To the reader: each result here is what a machine-learned model estimates the named functional would give, not a calculation or measurement. Some random noise has been added.

If ML-estimated r2SCAN+rVV10 is used for the Ag(111)/PdCoO2(01-12) (delafossite structure) boundary decorated with a sheet density of 9.3e14 S atoms per cm² (remark: this method has passed no lab check, and failed one on pairs that react), the resulting separation energy per unit area (after relaxation, impurity kept on the side that minimizes the energy) is about 1.2 J/m².
Density functional theory with ML-estimated HSE06 puts the neutral complex binding energy for a pair of adjacent defects in Si comprising a single Hf atom replacing Si and the Fe_Si substitutional defect at 1.2 eV.
The entry for the first-neighbour pair formed by Hf at a site normally held by La and substitutional N on the O site in rhombohedral LaAlO3 records the ML-estimated HSE06 neutral-pair binding energy (positive when the pair is more stable than its separate neutral parts) as 3.9 eV.
The relaxed work of separation (cost per unit area of detaching the film, with the impurity on the more favourable face) obtained with ML-estimated r2SCAN for the Ag(111)/W2C(111) (ζ-Fe2N structure) stack with O at 0.54 monolayer coverage between the layers (remark: not checked against measurements) is 0.35 J/m².
Question: For an interstitial Mo atom bound to the Te4V complex in Ge (Fd-3m), what is the sequential binding energy (energy with which the preformed neutral cluster holds one further neutral interstitial) in ML-estimated HSE06? Answer: about 0.9 eV.
Entry for the NbB2 (AlB2 type)/Si(110) interface with Bi on the Si sublattice (remark: an idealized interface): ML-estimated r2SCAN energy of segregation (dopant at the optimal interface site minus dopant in the semiconductor) = about -1.5 eV.
The ML-estimated r2SCAN result for the bulk-to-interface transfer energy (dopant energy at the best interface site minus that in the semiconductor) of the WSi2/Ge(110) heterointerface hosting the Mg_Ge substitutional defect (remark: an idealized interface) is about -2.31 eV.
